Surrogate-model predictions

formula & method & ideal work of separation [J/m^2] \\
\hline
P21/c LaTaO4(100) on Fm-3m K2Te(110) & estimated r²SCAN+rVV10 & 0.8 \\
tetragonal Cu2ZnSnS4(100)/tetragonal CaGeN2(001) stack & estimated r²SCAN+rVV10 & 1.5 \\
Pm-3m YZn(110) on Pm-3m ScPd3(110) & estimated r²SCAN+rVV10 & 3.7 \\
cubic Mo(111)/hexagonal Hf(10-11) stack & estimated r²SCAN+rVV10 & 4.3 \\